Machine-learning estimates, not calculations

formula  symmetry  case  functional  result
baddeleyite-type HfO2  -  complex of Lu in place of one Hf atom and substitutional P on the O sublattice  surrogate HSE06  complex binding energy for total charge +4 1.49 eV
quartz (SiO2)  P3221  single Re atom replacing Si next to the Cr interstitial  ML-predicted HSE06  binding energy (positive if they attract) (Fermi level at the valence band's top) -3.29 eV